Machine-learning estimates, not calculations

formula & space group & system & method & migration barrier [eV] \\
\hline
HfO2 & Pca21 & Ag in interstitial configuration with charge -1, polar orthorhombic & surrogate r2SCAN & 1.16 \\
garnet Y3Al5O12 & - & Ga_int with charge +3 & ML-predicted HSE06 & 0.9 \\